Estimates for ideal, clean interfaces

crystal  functional  remark  result
BaGeF6(11-20) with a CaCd2Sb2(10-11) overlayer  ML-r²SCAN+rVV10  -  separation work 0.39 J m-2
YSi(111) with an YGe3(010) overlayer  ML-r²SCAN+rVV10  -  separation work 2.26 J m-2
film of Cd(0001) on VN(110)  ML-r²SCAN+rVV10  this method has passed no lab check, and failed one on pairs that react  ideal work of separation (W_sep) 1.54 J m-2
YOF(01-12) with a Pd2Si(0001) overlayer  ML-r²SCAN+rVV10  this method failed a lab check: work of separation  separation work 0.94 J m-2
Ba2Nb5O9(001) with a TiAlN2(110) [rock salt (100)] overlayer  ML-r²SCAN+rVV10  -  separation work 2.91 J m-2
Ca2V2O7(001) with a monoclinic BiVO4(11-1) overlayer  ML-r²SCAN+rVV10  -  separation work 0.64 J m-2
MgPd(111) with a Ta2AlC(0001) overlayer  ML-r²SCAN+rVV10  -  separation work 3.83 J m-2
Ni(110) with a β-W(100) overlayer  ML-r²SCAN+rVV10  -  separation work 5.27 J m-2